Properties predicted by machine learning for materials that may not exist (not calculations)

1L PtTe<sub>2</sub> on an Au(100) electrode by ML-r2SCAN+rVV10 -> unrelaxed separation energy per unit area 1.06 J m⁻²
Ce1 Cl6 Li1 Rb1 (P2<sub>1</sub>/m) by ML-r2SCAN and r2SCAN+rVV10 -> electronic dielectric constant 3.12
(110) O4 Sb1 Sc1 surface (Pbcn) by ML-r2SCAN+rVV10 -> ionization energy 7.48 eV
amorphous TiO<sub>2</sub>/Ta<sub>2</sub>O<sub>5</sub>-doped ZrO<sub>2</sub> (14.7 mol% TiO<sub>2</sub> and 5.3 mol% Ta<sub>2</sub>O<sub>5</sub>) by ML-r2SCAN+rVV10 (remark: a learned potential made the glass) -> Young's modulus E 134 GPa
Ba1 Ca2 N6 Sr1 Ta2 (Pmmn) by ML-GGA-PBEsol -> estimated bandgap energy 1.02 eV
Sc1 Si1 Te3 (P-1) by ML-r2SCAN+rVV10 -> E<sub>f</sub> -0.78 eV per atom
1L PbI<sub>2</sub> on a Ti<sub>3</sub>C<sub>2</sub>Cl<sub>2</sub> electrode by ML-r2SCAN+rVV10 -> unrelaxed separation energy per unit area 0.19 J m⁻²
Al2 N4 Ti1 Zn1 (I-42m), interstitial nickel atom (Ni<sub>i</sub>) by an ML model of the study of a defect (r2SCAN, against HSE06's band edges) (remark: further charges may be stable) -> ΔE<sub>f</sub> of the defect at midgap under optimal growth conditions for its formation 4.03 eV
C<sub>12</sub>H<sub>6</sub>Ni<sub>2</sub>S<sub>3</sub> (P-1) by ML-HSE06 hybrid DFT -> estimated bandgap energy 1.36 eV
HfS2 (P63/mmc), interstitial H by ML-HSE06 hybrid DFT (remark: further charges may be stable) -> ε(1+/0) − E<sub>v</sub> 1.85 eV
Fm-3m NbN(100) on R-3 ZnTiF6(01-12) by ML-r2SCAN+rVV10 with HSE06 band edges (remark: this method failed a lab check) -> barrier height Φ<sub>Bn</sub> 0.65 eV
Al1 Be2 Li1 S4 (Pc), beryllium antisite on the lithium site (Be<sub>Li</sub>), in the growth limit that most favours this defect by ML-r2SCAN+rVV10 with HSE06 band edges (remark: further charges may be stable) -> ΔH<sub>f</sub> (E<sub>F</sub> = E<sub>VBM</sub> + E<sub>g</sub>/2) 0.20 eV
Ba4 Hf1 Hg1 Pt1 S4 Se4 (P4<sub>2</sub>mc) by ML-r2SCAN meta-GGA -> rigidity modulus 20.7 GPa
Cl2 Cs1 I5 Mg2 (P2<sub>1</sub>/c) by ML-r2SCAN+rVV10 -> estimated bandgap energy 2.00 eV
Ga1 Zn3 (P6<sub>3</sub>/mmc) by ML-r2SCAN meta-GGA -> rigidity modulus 18.6 GPa
Se6 Ta1 V2 (C2/m) by ML-r2SCAN+rVV10 -> rigidity modulus 22.3 GPa
Cr<sub>3</sub>C<sub>2</sub>(101)/cubic FeNi(110) by ML-r2SCAN+rVV10 (remark: this method failed a lab check) -> work of separation 4.45 J m⁻²
Ca1 Fe1 N3 Sr2 (P4/mmm), single Ca ↔ Sr site swap, charge: 0 by ML-r2SCAN meta-GGA -> total energy change on exchanging the positions of two nearby atoms 0.12 eV
amorphous Y<sub>0.9</sub>Ta<sub>0.1</sub>O<sub>1.6</sub>/4H-SiC by ML-r2SCAN with hybrid band edges (remark: a learned potential made the glass; this method failed a lab check) -> ΔE<sub>c</sub> (barrier for electrons) 0.03 eV
β-AlGaO<sub>3</sub>/β-Ga<sub>1.25</sub>Al<sub>0.75</sub>O<sub>3</sub> heterojunction on β-AlIn<sub>0.25</sub>Ga<sub>0.75</sub>O<sub>3</sub>(001) by an ML model of a dielectric-dependent hybrid + spin-orbit coupling (remark: this method failed a lab check) -> electron barrier from the first layer into the second layer -0.28 eV
Sr2Y3CoFe4O15 (R3m) by ML-HSE06 hybrid DFT -> estimated bandgap energy 0.00 eV
PbCl<sub>2</sub>(001)/cubic GaN(110) junction by ML-r2SCAN+rVV10 with HSE06 band edges -> hole barrier from the film into the substrate -1.23 eV
BeSe (P63mc), Ca on Be's site, in the growth that favours it most by ML-r2SCAN+rVV10 with HSE06 band edges (remark: further charges may be stable) -> ΔH<sub>f</sub> (E<sub>F</sub> = E<sub>VBM</sub> + E<sub>g</sub>/2) 2.28 eV
Sb2Te3 (R-3m), Se on Sb's site by an ML model of the study of a defect (r2SCAN+rVV10, against HSE06's band edges) (remark: further charges may be stable) -> ΔE<sub>f</sub> of the defect at midgap under optimal growth conditions for its formation 0.77 eV